At the ML-r2SCAN level, HfCrCo (space group Imma) shows a colour CIELAB (L*) of 81.

At the ML-r2SCAN level, La$_{2}$RhGe$_{2}$ (space group C2/m) shows a colour CIELAB (L*) of 73.

At the ML-r2SCAN level, Ca$_{3}$Cu$_{7}$Ga$_{4}$ (space group C2/m) shows a colour CIELAB (L*) of 84.

According to ML-r2SCAN, Y$_{13}$Mg$_{24}$Al$_{3}$Cu (space group P4/mmm) has a colour CIELAB (L*) of 83.

At the ML-r2SCAN level, Mg2SmPd8 (space group P42/n) shows a colour CIELAB (L*) of 79.

According to ML-r2SCAN, MgIr$_{4}$Ga$_{3}$ (space group P4/mmm) has a colour CIELAB (L*) of 73.

At the ML-r2SCAN level, Sc3ZrMg8 (space group R3m) shows a colour CIELAB (L*) of 80.

At the ML-r2SCAN level, Cu$_{3}$Mg$_{7}$ (space group I4/m) shows a colour CIELAB (L*) of 93.